# Predictions of a model fitted to DFT (not first-principles results)

* SnS monolayer supported on ZrC (100): ML-r2SCAN+rVV10 with HSE06 band edges (remark: this method failed a lab check) n-type SBH 1.19 eV
* GaSe monolayer supported on Ca2N: ML-r2SCAN+rVV10 with HSE06 band edges (remark: this method failed a lab check) n-type SBH 0.59 eV
* PdSe2 monolayer supported on Y (10-10): ML-r2SCAN+rVV10 with HSE06 band edges (remark: this method failed a lab check) n-type SBH 1.17 eV
* PbI2 monolayer supported on Cr (110): ML-r2SCAN+rVV10 with HSE06 band edges (remark: this method failed a lab check) n-type SBH 1.04 eV
* monolayer Bi2Te3 on CoSi2(110): ML-r2SCAN+rVV10 with HSE06 band edges (remark: this method failed a lab check) n-type SBH -0.61 eV
* monolayer ZrS3 on Zn(10-10): ML-r2SCAN+rVV10 with HSE06 band edges (remark: this method failed a lab check) n-type SBH 0.10 eV
* PbI2 monolayer supported on Cd (0001): ML-r2SCAN+rVV10 with HSE06 band edges (remark: this method failed a lab check) n-type SBH -0.31 eV
* SnO monolayer supported on TaN (100): ML-r2SCAN+rVV10 with HSE06 band edges (remark: this method failed a lab check) n-type SBH 1.52 eV
* PtSe2 monolayer supported on In (101): ML-r2SCAN+rVV10 with HSE06 band edges (remark: this method failed a lab check) n-type SBH 0.62 eV
* MoS2 monolayer supported on NbC (100): ML-r2SCAN+rVV10 with HSE06 band edges (remark: this method failed a lab check) n-type SBH 0.19 eV
* PdSe2 monolayer supported on Nb2CS2: ML-r2SCAN+rVV10 with HSE06 band edges (remark: this method failed a lab check) n-type SBH 1.73 eV
* α-In2Se3 monolayer (tetrahedral In down) supported on Os (10-10): ML-r2SCAN+rVV10 with HSE06 band edges (remark: this method failed a lab check) n-type SBH 0.22 eV